1. Mo₆SnTe₈ (space group R3̄, No. 148): ML-r²SCAN estimated band gap 0.00 eV
2. AuPt₂Zn₅ (space group I4/mmm, No. 139): ML-r²SCAN estimated band gap 0.00 eV
3. B₂Cu₃Pt₈Y₂Zr₂ (space group R3m, No. 160): ML-r²SCAN estimated band gap 0.00 eV
4. C₆H₄N₂O₇Np (space group P2₁2₁2₁, No. 19): ML-r2SCAN+rVV10 estimated band gap 1.97 eV